Estimated by a model fitted to DFT

Formula  Space group  System  Functional  Result
α-Al2O3  R-3c  Cu on Al's site next to Ti on Al's site  surrogate HSE06  binding energy of the complex (Cu$_\text{Al}^{×}$ + Ti$_\text{Al}^{•}$ ⇌ (Cu$_\text{Al}$–Ti$_\text{Al}$)$^{•}$, isolated defects minus complex) 0.35 eV
rutile SnO2  P42/mnm  As on O's site next to Ta on Sn's site  ML-predicted HSE06  binding energy of the complex (As$_\text{O}^{•}$ + Ta$_\text{Sn}^{•}$ ⇌ (As$_\text{O}$–Ta$_\text{Sn}$)$^{••}$, isolated defects minus complex) -0.07 eV
rutile TiO$_2$  No. 136  H-Li pair (H$_\text{i}$–Li$_\text{i}$)  ML-predicted HSE06  binding energy of the complex (H$_\text{i}^{•}$ + Li$_\text{i}^{•}$ ⇌ (H$_\text{i}$–Li$_\text{i}$)$^{••}$, isolated defects minus complex) 0.04 eV
InGaZnO$_4$  No. 10  Hf-O pair (Hf$_\text{Ga}$–O$_\text{i}$), modeled as an ordered alloy  estimated HSE06  binding energy of the complex (Hf$_\text{Ga}^{•}$ + O$_\text{i}^{×}$ ⇌ (Hf$_\text{Ga}$–O$_\text{i}$)$^{•}$, isolated defects minus complex) 0.31 eV
wurtzite AlN  No. 186  As-S pair (As$_\text{N}$–S$_\text{N}$)  ML-HSE06  binding energy of the complex (As$_\text{N}^{•}$ + S$_\text{N}^{•}$ ⇌ (As$_\text{N}$–S$_\text{N}$)$^{••}$, isolated defects minus complex) -0.29 eV
tungstenite (WS$_2$)  No. 194  Cl-F pair (Cl$_\text{S}$–F$_\text{S}$)  estimated HSE06  binding energy of the complex (Fermi energy at the conduction band edge, isolated defects minus complex) 0.56 eV
wurtzite ZnO  No. 186  C-Cl pair (C$_\text{Zn}$–Cl$_\text{O}$)  estimated HSE06  binding energy of the complex (Fermi energy at the valence band edge, isolated defects minus complex) -0.59 eV
hexagonal BN  -  K-Fe pair (K$_\text{B}$–Fe$_\text{i}$)  estimated HSE06  binding energy of the complex (Fermi energy at the conduction band edge, isolated defects minus complex) 1.61 eV
HfZrO4  Pc  C on O's site next to Ca on Zr's site, an ordered alloy  surrogate HSE06  binding energy of the complex (C$_\text{O}^{•}$ + Ca$_\text{Zr}$′′ ⇌ (C$_\text{O}$–Ca$_\text{Zr}$)′, isolated defects minus complex) 0.74 eV
Si2N2O  Cmc21  N on O's site next to interstitial Cl  estimated HSE06  binding energy of the complex (Fermi energy at the conduction band edge, isolated defects minus complex) -0.52 eV
monoclinic HfO$_2$  -  As-Ca pair (As$_\text{O}$–Ca$_\text{Hf}$)  ML-predicted HSE06  binding energy of the complex (As$_\text{O}^{×}$ + Ca$_\text{Hf}$′′ ⇌ (As$_\text{O}$–Ca$_\text{Hf}$)′′, isolated defects minus complex) 0.37 eV
zircon-type HfSiO$_4$  -  Sc-F pair (Sc$_\text{Si}$–F$_\text{i}$)  ML-predicted HSE06  binding energy of the complex (Fermi energy at mid-gap, isolated defects minus complex) 0.19 eV
zircon (ZrSiO$_4$)  -  Sb-Ti pair (Sb$_\text{Zr}$–Ti$_\text{Si}$)  ML-HSE06  binding energy of the complex (Sb$_\text{Zr}^{•}$ + Ti$_\text{Si}^{×}$ ⇌ (Sb$_\text{Zr}$–Ti$_\text{Si}$)$^{•}$, isolated defects minus complex) 0.21 eV
zinc-blende Si$_{0.5}$Ge$_{0.5}$  -  Au-O pair (Au$_\text{Si}$–O$_\text{i}$), modeled as an ordered alloy  surrogate HSE06  binding energy of the complex (neutral defects, isolated defects minus complex) 0.32 eV
cubic Sc$_2$O$_3$  No. 206  C-vacancy pair (C$_\text{O}$–V$_\text{O}$)  ML-estimated HSE06  binding energy of the complex (C$_\text{O}^{••••}$ + V$_\text{O}^{••}$ ⇌ (C$_\text{O}$–V$_\text{O}$)$^{••••••}$, isolated defects minus complex) -1.14 eV
C  Fd-3m  As on C's site next to interstitial Fe  surrogate HSE06  binding energy of the complex (As$_\text{C}^{•}$ + Fe$_\text{i}$′ ⇌ (As$_\text{C}$–Fe$_\text{i}$)$^{×}$, isolated defects minus complex) 2.41 eV
β-Ga$_2$O$_3$  -  Mo-Fe pair (Mo$_\text{Ga}$–Fe$_\text{i}$)  ML-HSE06  binding energy of the complex (Mo$_\text{Ga}^{••}$ + Fe$_\text{i}^{•}$ ⇌ (Mo$_\text{Ga}$–Fe$_\text{i}$)$^{•••}$, isolated defects minus complex) -0.71 eV
3C-SiC  -  N-Co pair (N$_\text{C}$–Co$_\text{i}$)  estimated HSE06  binding energy of the complex (neutral defects, isolated defects minus complex) -0.25 eV
bixbyite In$_2$O$_3$  -  Br-C pair (Br$_\text{O}$–C$_\text{O}$)  ML-HSE06  binding energy of the complex (Br$_\text{O}^{•}$ + C$_\text{O}^{••}$ + 3 e⁻ ⇌ (Br$_\text{O}$–C$_\text{O}$)$^{×}$, isolated defects minus complex) 0.36 eV
baddeleyite (ZrO$_2$)  -  B-Sc pair (B$_\text{Zr}$–Sc$_\text{Zr}$)  surrogate HSE06  binding energy of the complex (B$_\text{Zr}^{•}$ + Sc$_\text{Zr}^{×}$ ⇌ (B$_\text{Zr}$–Sc$_\text{Zr}$)$^{•}$, isolated defects minus complex) 1.13 eV
zinc-blende InP  No. 216  Ag-Mg pair (Ag$_\text{In}$–Mg$_\text{In}$)  ML-estimated HSE06  binding energy of the complex (neutral defects, isolated defects minus complex) 0.24 eV
Cu2O  Pn-3m  Zr on Cu's site next to interstitial N  ML-estimated HSE06  binding energy of the complex (Fermi energy at the valence band edge, isolated defects minus complex) 0.13 eV
argutite (GeO$_2$)  -  C-vacancy pair (C$_\text{Ge}$–V$_\text{Ge}$)  surrogate HSE06  binding energy of the complex (C$_\text{Ge}^{•}$ + V$_\text{Ge}^{×}$ + h⁺ ⇌ (C$_\text{Ge}$–V$_\text{Ge}$)$^{••}$, isolated defects minus complex) 1.56 eV
zinc-blende CdTe  -  F-F pair (F$_\text{Te}$–F$_\text{Te}$)  ML-predicted HSE06  binding energy of the complex (F$_\text{Te}^{•}$ + F$_\text{Te}^{•}$ ⇌ (F$_\text{Te}$–F$_\text{Te}$)$^{••}$, isolated defects minus complex) 0.23 eV
rock-salt MgO  -  Fe-Zn pair (Fe$_\text{Mg}$–Zn$_\text{Mg}$)  ML-estimated HSE06  binding energy of the complex (neutral defects, isolated defects minus complex) 0.16 eV
α-quartz SiO$_2$  -  Ca-Fe pair (Ca$_\text{Si}$–Fe$_\text{Si}$)  ML-estimated HSE06  binding energy of the complex (Ca$_\text{Si}^{×}$ + Fe$_\text{Si}$′ ⇌ (Ca$_\text{Si}$–Fe$_\text{Si}$)′, isolated defects minus complex) 1.32 eV
2H-MoS$_2$  No. 194  Al-Nb pair (Al$_\text{Mo}$–Nb$_\text{Mo}$)  ML-estimated HSE06  binding energy of the complex (Al$_\text{Mo}$′ + Nb$_\text{Mo}$′ ⇌ (Al$_\text{Mo}$–Nb$_\text{Mo}$)′′, isolated defects minus complex) -0.44 eV
bixbyite Y$_2$O$_3$  -  P-Zr pair (P$_\text{Y}$–Zr$_\text{Y}$)  ML-estimated HSE06  binding energy of the complex (P$_\text{Y}$′′ + Zr$_\text{Y}$′ ⇌ (P$_\text{Y}$–Zr$_\text{Y}$)′′′, isolated defects minus complex) 1.2 eV
beta-Si$_3$N$_4$  No. 176  B-S pair (B$_\text{Si}$–S$_\text{N}$)  estimated HSE06  binding energy of the complex (neutral defects, isolated defects minus complex) 5.66 eV